These calculated values have been blurred a little, so none is exact.

The predicted segregation energy from bulk Si for Tl in place of Si at the interface of GaP on Si(001) (1.69×10¹⁴ per cm²), using approximate hybrid DFT (HSE06), is -0.74 eV.
If approximate DFT (r2SCAN) is used for S substituting for Ge or Si at the Ge/Si(110) heterointerface (areal density 0.8 × 10¹⁴ cm⁻²), the resulting segregation energy from bulk Si is about -0.15 eV.
What does approximate DFT (r2SCAN) give for the E_seg (relative to bulk In0.5Ga0.5As) of zinc incorporated on aluminum, gallium or indium sites at the interface between In0.5Al0.5As and the In0.5Ga0.5As(001) substrate (areal density 1.44 × 10¹⁴ cm⁻²)? 0.0 eV.
Checked the approximate DFT (r2SCAN) E_seg (relative to bulk GaAs) for Si in place of Al or Ga at the interface of Al0.5Ga0.5As on GaAs(001) (1.56×10¹⁴ per cm²) and got -0.03 eV.
The short answer is that the approximate DFT (r2SCAN) E_seg (relative to bulk GaAs) for Te_As at the Al0.5Ga0.5As/GaAs(001) interface (areal density 1.56 × 10¹⁴ cm⁻²) is about -0.01 eV.
